# Approximate values from a learned model for real and hypothetical materials

ML-r²SCAN+rVV10 with HSE06 band edges gives I-42d ZnSiAs2(101) on R-3 CaSnF6(01-12) a VBM of ZnSiAs2 relative to CaSnF6 of 6.24 eV.
ML-r²SCAN gives the Ge2IrO6 (100) surface (space group Pbcn, #60) (from the bulk band edges) an ionization potential of 6.82 eV.